# A fitted model's guesses for real and hypothetical materials

With ML-DFT (r2SCAN), we obtain for strontium niobium boride (SrNb$_{3}$B$_{4}$) (Pmm2) an interband ε2 (1.5 eV) of 20.8.
Calculations on ZnAl2Ga2 (P4/mbm) with ML-DFT (r2SCAN) yield an interband ε2 (1.5 eV) of 42.9.
Calculations on intermetallic Ba$_{3}$In$_{2}$Bi$_{7}$Au$_{4}$ (Cmme) with ML-r2SCAN+rVV10 yield an interband ε2 (1.5 eV) of 26.3.
Calculations on intermetallic Zr$_{2}$AgZn$_{3}$ (Fmmm) with ML-DFT (r2SCAN) yield an interband ε2 (1.5 eV) of 28.1.
Calculations on MgRh6Ga4 (P-6m2) with ML-DFT (r2SCAN) yield an interband ε2 (1.5 eV) of 25.9.
With ML-DFT (r2SCAN), we obtain for intermetallic NbRh$_{6}$Zn$_{5}$ (Cmmm) an interband ε2 (1.5 eV) of 22.4.
Calculations on intermetallic Ti$_{2}$PdAg$_{2}$ (P4/mbm) with ML-DFT (r2SCAN) yield an interband ε2 (1.5 eV) of 24.7.
With ML-DFT (r2SCAN), we obtain for titanium zinc copper carbide (Ti$_{2}$Zn$_{3}$Cu$_{4}$C$_{3}$) (P3m1) an interband ε2 (1.5 eV) of 23.4.
With ML-DFT (r2SCAN), we obtain for PtNi$_{5}$Ga$_{4}$MnZr$_{5}$ (Pmmn) an interband ε2 (1.5 eV) of 28.4.
Calculations on intermetallic Cu$_{4}$Au$_{5}$Ga (P4/mmm) with ML-DFT (r2SCAN) yield an interband ε2 (1.5 eV) of 7.4.
Calculations on intermetallic Hf$_{3}$Zn$_{3}$Al (Imm2) with ML-DFT (r2SCAN) yield an interband ε2 (1.5 eV) of 20.3.
Calculations on Ca2AsRu3W6C3 (P4/mmm) with ML-DFT (r2SCAN) yield an interband ε2 (1.5 eV) of 26.7.
With ML-DFT (r2SCAN), we obtain for Eu$_{3}$S$_{2}$F$_{4}$ (I4/mmm) an interband ε2 (1.5 eV) of 0.448.
With ML-DFT (r2SCAN), we obtain for intermetallic YIrPtGa (P6$_{3}$mc) an interband ε2 (1.5 eV) of 24.7.
With ML-DFT (r2SCAN), we obtain for vanadium selenide (VSe) (I4$_{1}$md) an interband ε2 (1.5 eV) of 11.9.
Calculations on yttrium nickel telluride (Y$_{5}$Ni$_{2}$Te$_{2}$) (Cmcm) with ML-r2SCAN+rVV10 yield an interband ε2 (1.5 eV) of 15.3.